{"compound": "monoclinic PbSb2O4", "space_group": "#12", "method": "ML-r2SCAN+rVV10 and r2SCAN", "m*_pol (electron) [m_0]": 0.86}
{"compound": "tetragonal rubidium manganese copper fluoride (Rb9Mn2CuF15)", "space_group": "#85", "method": "ML-r2SCAN+rVV10 shifted to the HSE06 gap", "Δn at 589 nm": 0.0142}
{"compound": "trigonal RaCaGeTe9Pb3", "space_group": "#143", "method": "ML-r2SCAN", "gap to the next-higher conduction band [eV]": 0.19}
{"compound": "PoO(CO3)", "space_group": "P63/mmc", "method": "ML-r2SCAN shifted to the HSE06 gap", "limiting efficiency of a 0.5-micrometre-thick solar cell based on the direct absorption spectrum [%]": 0.3}